crystal; space group; system; method; remark; result
Sr3Ga3Si2NbO14; P321; -; ML-r2SCAN meta-GGA; -; estimated band gap 4.28 eV
amorphous germanium-arsenic-tellurium-sulfur (45 at.% Ge, 4 at.% As, 47 at.% Te and 4 at.% S); -; -; ML-r2SCAN meta-GGA; a learned potential made the glass; static dielectric constant 29.0
strontium orthosilicate; P2₁/c; fluorine atom occupying an oxygen lattice site, in the growth that favours it most; ML-r²SCAN with HSE06 band edges; further charges may be stable; formation energy with Fermi level in mid gap 0.24 eV
cubic Mg₂Ge(110) on top of rhombohedral KLaO₂(101̄4); -; -; ML-r²SCAN+rVV10 with HSE06 band edges; -; valence offset (film less substrate) 3.24 eV
LaGaO3/BiAlxY1−xO3 (x = 0.5) (substrate: SrZr0.25Sn0.75O3(001)); -; -; an ML model of a dielectric-dependent hybrid + SOC; this method failed a lab check; hole barrier from the first layer into the second -0.55 eV
tetragonal Ga₂AsP(001) [zincblende (100)]/cubic Ca₃PN(100) stack; -; -; ML-r²SCAN+rVV10; this method failed a lab check; work of separation 1.61 J/m²
Y3MnGaTe7; P63; -; ML-r²SCAN and HSE06; -; electronic permittivity 9.4
IrPdZnIn; Pmmm; -; ML-r2SCAN meta-GGA; -; estimated band gap 0.00 eV